Surrogate-model predictions

According to estimated r2SCAN+rVV10, Si(100) [Fd3̄m] covered by LaTaO₄(001) [P2₁/c] has a work of separation of 1.17 J/m².
At the estimated r2SCAN+rVV10 level, Fm-3m ZrN(100) on R-3m BaTiF6(10-10) (remark: this method failed a lab check: work of separation) shows a work of separation of 1.21 J/m².
According to estimated r2SCAN+rVV10, Sr₃BiN(110) [Pm3̄m] covered by Ga₂O₃(011̄2) [R3̄c] has a work of separation of 1.59 J/m².
At the estimated r2SCAN+rVV10 level, Ti₃B₄(001) [Immm] covered by SrPd₂(110) [Fd3̄m] shows a work of separation of 2.95 J/m².
At the estimated r2SCAN+rVV10 level, Pm-3m ZrRh3(110) on P6/mmm TiB2(10-12) shows a work of separation of 4.86 J/m².
At the estimated r2SCAN+rVV10 level, BiSe₂(100) [C2/m] covered by YPd₃(100) [Pm3̄m] (remark: this method failed a lab check: work of separation) shows a work of separation of 2.33 J/m².
According to estimated r2SCAN+rVV10, GdTaO₄(001) [P2/c] covered by GaAs(110) [F4̄3m] has a work of separation of 0.57 J/m².
At the estimated r2SCAN+rVV10 level, Li(111) [Im3̄m] covered by Zr₅Al₃C(0001) [P6₃/mcm] shows a work of separation of 1.94 J/m².
According to estimated r2SCAN+rVV10, KO(110) [Cmce] covered by Rh(111) [Fm3̄m] (remark: this method failed a lab check: work of separation) has a work of separation of 1.07 J/m².
At the estimated r2SCAN+rVV10 level, Nb₃Au(100) [Pm3̄n] covered by Rh(100) [Fm3̄m] shows a work of separation of 5.51 J/m².
At the estimated r2SCAN+rVV10 level, BaAg₅(112̄1) [P6/mmm] covered by Pt(111) [Fm3̄m] shows a work of separation of 2.89 J/m².
According to estimated r2SCAN+rVV10, NdGa₂(0001) [P6/mmm] covered by TbMg(110) [Pm3̄m] has a work of separation of 2.04 J/m².
According to estimated r2SCAN+rVV10, ZnS(110) [F4̄3m] covered by BaF₂(110) [Fm3̄m] has a work of separation of 0.45 J/m².
According to estimated r2SCAN+rVV10, AgIn₅Se₈(001) [P4̄2m] covered by CoPt(001) [P4/mmm] (remark: this method failed a lab check: work of separation) has a work of separation of 2.25 J/m².
At the estimated r2SCAN+rVV10 level, CuRhO₂(011̄2) [R3̄m] covered by BiO₂(111̄) [C2/c] shows a work of separation of 1.59 J/m².
According to estimated r2SCAN+rVV10, NaF(100) [Fm3̄m] covered by AlTaO₄(010) [Pbcn] has a work of separation of 1.02 J/m².